# Machine-learning estimates for known or invented materials (not first-principles results)

With ML-r2SCAN meta-GGA, we obtain for melt-quenched amorphous WO3-SnO2-SiO2 (molar ratio 65:25:10) (remark: a learned potential made the glass) a static dielectric constant ε_0 of 9.6. Calculations on the orthorhombic MgB7(011)/orthorhombic Ca2Si(001) interface with ML-r2SCAN+rVV10 with HSE06 band edges yield a VBM of MgB7 relative to Ca2Si of -0.83 eV. With ML-r2SCAN meta-GGA, we obtain for Ti and Ni on each other's sites in TiNi4As2 in P42/mnm (charge: 0) an energy required to interchange two atoms on nearby lattice sites of 1.34 eV. Calculations on P63/mmc CrSb(10-10) on I4mm Pb2ZrTiO6(110) [perovskite (100)] with ML-r2SCAN+rVV10 (remark: this method failed a lab check) yield an interfacial work of separation of 0.64 J m-2. Calculations on melt-quenched amorphous N41O29C21B9 (mass density 1.967 g cm⁻³) with ML-r2SCAN+rVV10 (remark: a learned potential made the glass) yield a formation energy relative to the pure elements of -0.79 eV per atom. Calculations on GaSi2SnAs5(1 1 0) surface in F-43m (from the bulk band edges) with ML-HSE06 hybrid DFT yield an E_vac − E_VBM of 5.04 eV. With ML-r2SCAN and r2SCAN+rVV10, we obtain for LiLa3GeS7 in P63 an ε(0) of 15.6. With ML-r2SCAN meta-GGA, we obtain for melt-quenched amorphous SiO2-Ta2O5 (molar ratio 85.7:14.3) (remark: a learned potential made the glass) a static dielectric constant ε_0 of 5.89. Calculations on KCuIn2O4 in P-6m2 with ML-r2SCAN meta-GGA yield a predicted E_gap of 0.79 eV. Calculations on the Si1−xGex (x = 0.25)/Si heterojunction on InSb(110) with ML-HSE06 with spin–orbit coupling (remark: this method failed a lab check) yield a CBM of Si relative to Si0.75Ge0.25 of 0.06 eV. Calculations on Ba3Ta2Sn4O16 in Pm with ML-r2SCAN meta-GGA yield an average lattice thermal conductivity κ_L at 300 K without isotope scattering (Boltzmann transport equation, r2SCAN) of 4.8 W/(m·K). Calculations on NaLiGeF6 in P321 with ML-HSE06 hybrid DFT yield a predicted E_gap of 8.91 eV. Calculations on a-ZrO2 with a largely disordered LaW metal gate, with 7 interfacial O atoms per nm² with ML-r2SCAN meta-GGA (remark: a learned potential made the glass) yield an unrelaxed work of separation of 3.70 J m-2. Calculations on BaWO4 in P21/c with ML-r2SCAN+U and HSE06 yield an ε(0) of 16.1. With ML-r2SCAN meta-GGA, we obtain for Yb8GaSi7Pd8 in P4/mmm a formation energy of -0.88 eV per atom. Calculations on the (001) surface of Cu2Al2Te3Se in C2 (from the bulk band edges) with ML-HSE06 hybrid DFT yield an E_vac − E_VBM of 5.47 eV.